# A fitted model's guesses for known or invented materials

compound, method, remark, electron barrier [eV]
monolayer WSSe (S side down) on TiN(100), ML-r2SCAN+rVV10 with HSE06 band edges, this method failed a lab check, 0.13
single-layer WSe2 supported on CuZn(110), ML-r2SCAN+rVV10 with HSE06 band edges, this method failed a lab check, 0.66
monolayer α-In2Se3 (octahedral In down) on 1T-TaS2, ML-r2SCAN+rVV10 with HSE06 band edges, this method failed a lab check, 0.01
single-layer HfSe2 supported on Bi(0001), ML-r2SCAN+rVV10 with HSE06 band edges, this method failed a lab check, 0.19
single-layer SnSe2 supported on Cu(100), ML-r2SCAN+rVV10 with HSE06 band edges, this method failed a lab check, 0.14
monolayer Sb2Te3 on Pd(111), ML-r2SCAN+rVV10 with HSE06 band edges, this method failed a lab check, 0.02
monolayer WSi2N4 on 1T-TaSe2, ML-r2SCAN+rVV10 with HSE06 band edges, this method failed a lab check, 2.01
single-layer MoTe2 supported on Sb(01-12), ML-r2SCAN+rVV10 with HSE06 band edges, this method failed a lab check, 0.53
single-layer MoSSe (Se side down) supported on Td-WTe2, ML-r2SCAN+rVV10 with HSE06 band edges, this method failed a lab check, 0.97
single-layer InSe supported on Hf(0001), ML-r2SCAN+rVV10 with HSE06 band edges, this method failed a lab check, 0.98
single-layer ZrS3 supported on Mo(110), ML-r2SCAN+rVV10 with HSE06 band edges, this method failed a lab check, -0.04
single-layer MoSe2 supported on Td-WTe2, ML-r2SCAN+rVV10 with HSE06 band edges, this method failed a lab check, 0.84
monolayer α-In2Se3 (octahedral In down) on Sb(0001), ML-r2SCAN+rVV10 with HSE06 band edges, this method failed a lab check, -0.39
monolayer ZrNCl on TaN(100), ML-r2SCAN+rVV10 with HSE06 band edges, this method failed a lab check, -0.20
monolayer BiOCl on TaN(100), ML-r2SCAN+rVV10 with HSE06 band edges, this method failed a lab check, -0.64
single-layer WSe2 supported on NiSi2(110), ML-r2SCAN+rVV10 with HSE06 band edges, this method failed a lab check, 1.22